Output of a DFT surrogate for materials that may not exist (not first-principles results):

formula  symmetry  theory  estimated electronic band gap [eV]
BaCd$_2$Br$_6$  P$\bar{3}$1m  ML-DFT-HSE06  4.41
YAuTeO  P3m1  ML-DFT-HSE06  1.13
MgSnAsP  I2$_1$2$_1$2$_1$  ML-GW (G₀W₀@r2SCAN)  1.91
RaSr$_2$Th$_2$Al$_2$N$_7$  C2/c  ML-DFT-HSE06  1.77
CaTa$_2$N$_4$  Ama2  ML-DD-r2SCANH with spin-orbit coupling  1.86
GeAsH4Cl3  R3m  ML-DFT-HSE06  3.10
Sr$_2$RhF$_7$  P2$_1$/c  ML-DFT-HSE06  4.57
ordered Mg$_{0.5}$Hg$_{0.5}$GeAs$_2$  I$\bar{4}$2m  ML-DFT-HSE06  0.00
Cs$_2$RbSc$_3$Ge$_6$S$_{18}$  P1  ML-DFT-HSE06  3.25
Fr3TaO4  Pnma  ML-DFT-HSE06  4.61
MnCrSe4  P2/m  ML-DFT-HSE06  0.00
PbAl8O13  C2/m  ML-DFT-HSE06  4.99